Surrogate-model predictions for known or invented materials (not first-principles results).

formula, symmetry, system, theory, remark, result
I-42d CaGeN2(100) on C2/m Ca3V2O8(100), -, -, ML-r2SCAN+rVV10, this method failed a lab check, ideal work of separation (W_sep) 1.83 J m-2
cesium dysprosium magnesium selenide (CsDyMgSe₃), Cmcm, (010) facet, ML-r2SCAN+rVV10, 4f levels left out, E_vac − E_VBM 3.39 eV
Hf, P6₃/mmc, Sn at infinite dilution, ML-r²SCAN, -, solution energy relative to the elemental solute -0.83 eV
P63/mmc Ru(0001) on Pna21 ZnSiN2(010), -, -, ML-r2SCAN+rVV10 with HSE06 band edges, this method failed a lab check, Ec − EF at the interface 2.39 eV
GaAs/In₀.₂₅Al₀.₇₅P heterojunction (substrate: In₀.₃₇₅Ga₀.₆₂₅As(001)), -, -, ML-HSE06 + spin-orbit coupling, this method failed a lab check, valence band offset Ev(first layer) − Ev(second layer) 0.75 eV
Sc5PdGa2, I4/mcm, (112) surface, ML-GGA-PBEsol, -, γ_surf 1.41 J m-2
a-Al₀.₄₃Y₀.₂₉Te₀.₁₉Ta₀.₀₉O₁.₆₉, -, -, an ML model of a learned potential, -, mass density (ρ) 4.69 g/cm³
HgGa₄Sb₄Te, R3m, Ni interstitial defect (Niᵢ), "an ML model of the study of a defect (r2SCAN, against HSE06's band edges)", further charges may be stable, "defect formation energy (DFE) with EF at the center of the band gap, under defect-favoring growth conditions 1.80 eV"
ordered Ba₀.₂₅Ca₀.₇₅LiAl₃N₄, P1̄, "neutral Ba vacancy (V_Ba), Ba-rich", ML-r2SCAN+rVV10, -, formation energy 5.43 eV
gallium tantalum germanide (Ga₃Ta₂Ge₃), R3̄m, (101̄1) facet, ML-r²SCAN, -, work function 4.45 eV
ordered SnSe₀.₅S₁.₅, Cm, -, ML-r2SCAN and r2SCAN+rVV10, -, static dielectric constant ε0 13.5
tetragonal HfO₂ (101)/rhombohedral NaErS₂ (0001) interface, -, -, ML-r2SCAN+rVV10 with HSE06 band edges, 4f levels left out, valence band offset Ev(film) − Ev(substrate) -3.91 eV
a-Ga₀.₆₁Bi₀.₂₅W₀.₁₄O₁.₇₁, -, -, ML-r2SCAN+rVV10, a learned potential made the glass, tensile modulus 63 GPa
ilmenite-type CaSnO₃ (101̄4)/cubic Cu₃NbSe₄ (110) interface, -, -, ML-r2SCAN+rVV10 with HSE06 band edges, -, valence band offset Ev(film) − Ev(substrate) -2.62 eV
Co₀.₅₂Ni₀.₃₆Hf₀.₁₂ metallic glass, -, -, ML-r²SCAN, a learned potential made the glass, mass density (ρ) 10.21 g/cm³
Ba-Zn-Mg compound BaZnMg₃, I4mm, (101) facet, ML-r²SCAN, -, γ_surf 0.68 J m-2